Estimated by a model fitted to DFT

We ran ML-estimated r2SCAN+rVV10 on the Bi3Se4(0001)/ZnTe(111)A interface (remark: this method failed a lab check: work of separation) and found that its work of separation is 0.31 J/m².

When the Bi2Ru2O7(100)/B(01-12) interface is calculated with ML-estimated r2SCAN+rVV10 (remark: this method failed a lab check: work of separation), the work of separation is 4.41 J/m².

When the Ru(0001)/TiAl3(001) interface is calculated with ML-estimated r2SCAN+rVV10, the work of separation is 4.88 J/m².

We ran ML-estimated r2SCAN+rVV10 on the PtSb(10-11)/Mo2GaC(10-10) interface and found that its work of separation is 1.82 J/m².

We ran ML-estimated r2SCAN+rVV10 on the LaCd(100)/Si(100) interface (remark: this method failed a lab check: work of separation) and found that its work of separation is 3.97 J/m².

When the V(100)/SrCaSi(001) interface is calculated with ML-estimated r2SCAN+rVV10 (remark: this method failed a lab check: work of separation), the work of separation is 1.77 J/m².

We ran ML-estimated r2SCAN+rVV10 on Be(0001) deposited on baddeleyite-structured HfO2(001) (remark: this method failed a lab check: a work of adhesion's change between two substrates) and found that its work of separation is 1.31 J/m².

When the A15 W(100)/HfIr3(100) interface is calculated with ML-estimated r2SCAN+rVV10, the work of separation is 6.29 J/m².

We ran ML-estimated r2SCAN+rVV10 on the TbAs(100)/SrMg2Bi2(0001) interface (remark: this method failed a lab check: work of separation) and found that its work of separation is 0.87 J/m².

When the Ta2GaC(0001)/MoSi2(101) interface is calculated with ML-estimated r2SCAN+rVV10, the work of separation is 4.67 J/m².

We ran ML-estimated r2SCAN+rVV10 on P-6m2 TaN(10-10) on Pm-3m ZrIr3(111) and found that its work of separation is 2.65 J/m².

We ran ML-estimated r2SCAN+rVV10 on the Tl(10-11)/cubic HfO2(111) interface (remark: this method failed a lab check: work of separation) and found that its work of separation is 0.52 J/m².